Values estimated by a neural network for known or invented materials.

1. C₂SbY₂ in C2/m, no. 12: ML-PBEsol shear elastic modulus 39.1 GPa
2. amorphous Ge₀.₀₉As₀.₆₂Se₀.₂₉: an ML model of a learned potential density (d) 4.42 g/cm3
3. Co₃O₂₆S₆V₄ in C222₁, no. 20: ML-r²SCAN+U hole eff. mass 16.1 mₑ
4. Sr (001) coating on BaF₂ (111) (fluorite type): ML-r²SCAN+rVV10 (remark: this method failed a lab check) W_sep 0.43 J/m^2
5. bismuth indate in Pnma, no. 62: ML-r²SCAN estimated E_gap 3.11 eV
6. Au₃Cu in contact with Ge (100): ML-r²SCAN with HSE06 band edges (remark: this method failed a lab check) n-type barrier height 0.64 eV
7. Fddd TiGe2(001) on Cmc21 Si2N2O(110), fit 2: ML-r²SCAN+rVV10 with HSE06 band edges (remark: this method failed a lab check) n-type barrier height 3.92 eV
8. Ac₂O₁₀Se₃ in C2/c, no. 15, neutral missing Se atom, Se-rich: ML-r²SCAN ΔEf 4.87 eV
9. MgHfN2 in I41/amd, Li on Mg's site: ML-DD-RSH-CAM (remark: further charges may be stable) (-/0) level relative to the valence band maximum 0.03 eV
10. TaAuBe in Cmcm, (010) surface: ML-r²SCAN adsorption energy E_ads of H at the r2SCAN level -0.34 eV
11. NaCl (100)/BaSnO₃ (110), coincidence cell 3: ML-r²SCAN+rVV10 with HSE06 band edges valence band lineup (film measured from the substrate) -0.35 eV
12. GaAs0.5625P0.4375/Al0.5625Ga0.4375As0.4375P0.5625 on GaAs(001): ML-HSE06 with spin–orbit coupling (remark: this method failed a lab check) valence band lineup (first layer measured from the second layer) 0.37 eV
13. Bi₃O₂₈PY₁₂ in C2/m, no. 12: ML-r²SCAN estimated E_gap 1.91 eV
14. NbIr in contact with SiGe (100): ML-r²SCAN interfacial energy γ 0.45 J/m^2
15. Au₂In₅Sr₄ in P2/m, no. 10: ML-r²SCAN, quasi-harmonic to first order r²SCAN orientation-averaged coefficient of linear thermal expansion at 300 K 18.7 ppm/K
16. O₈RhSr₄Ta in Cmmm, no. 65, Li at the Sr position: ML-r²SCAN with HSE06 band edges (remark: further charges may be stable) (-/0) level relative to the valence band maximum 0.80 eV
17. HfSi (210) on top of AlSb (100): ML-r²SCAN+rVV10 with HSE06 band edges (remark: this method failed a lab check) n-type barrier height 1.13 eV
18. amorphous Ta₀.₅₅Ba₀.₃Si₀.₁₅O₁.₉₇₅: ML-r²SCAN+rVV10 (remark: a learned potential made the glass) energy of formation ΔEf -3.17 eV atom⁻¹
19. HfPt3 on SiGe(110): ML-r²SCAN with HSE06 band edges (remark: this method failed a lab check) n-type barrier height 0.73 eV
20. Ir₂Si in contact with InAs (100): ML-r²SCAN with HSE06 band edges (remark: this method failed a lab check) n-type barrier height -0.31 eV
21. InP/ZnTe heterojunction (substrate: AlAs₀.₅Sb₀.₅(001)): ML-HSE06 with spin–orbit coupling (remark: this method failed a lab check) valence band lineup (first layer measured from the second layer) -0.48 eV
22. crystalline V₃PdC₄/amorphous HfO₂ interface: ML-r²SCAN (remark: a learned potential made the glass) unrelaxed work of separation 1.24 J/m^2
23. Ca₃HfN₆Ti₂ in C2/m, no. 12: ML-r²SCAN hole eff. mass 0.46 mₑ
24. film of TiO₂ (101) (I4₁/amd) on GeSe (100): ML-r²SCAN+rVV10 (remark: this method failed a lab check) W_sep 0.33 J/m^2
25. lanthanum oxyiodide in P4/nmm, no. 129, (101) surface, from the bulk band edges: ML-HSE06 valence band maximum below the vacuum level 6.46 eV
26. KBr (100)/ScNiSb (100): ML-r²SCAN+rVV10 with HSE06 band edges valence band lineup (film measured from the substrate) -4.98 eV
27. cadmium diphosphide in P4₃2₁2, no. 96, Li at the Cd position: an ML model of the study of a defect (r²SCAN, against HSE06's band edges) (remark: further charges may be stable) formation energy of the defect with the Fermi level at mid-gap, under growth conditions that favour it 0.31 eV
28. Ag₃Fe in Cmcm, no. 63: ML-r²SCAN estimated E_gap 0.00 eV
29. Mn₃Nd₂S₁₂Sb₄ in P-1, no. 2, (211) surface: ML-r²SCAN surface energy per unit area 0.42 J/m^2
30. LaSbSeSr in R3m, no. 160, C at the Sb position: ML-HSE06 (remark: further charges may be stable) (-/0) level relative to the valence band maximum 0.22 eV
31. Sn (100) coating on CaCO₃ (10−14) (calcite type): ML-r²SCAN+rVV10 with HSE06 band edges n-type barrier height 3.68 eV
32. FeGa₂N₃ in Cmc2₁, no. 36: ML-r²SCAN estimated E_gap 1.39 eV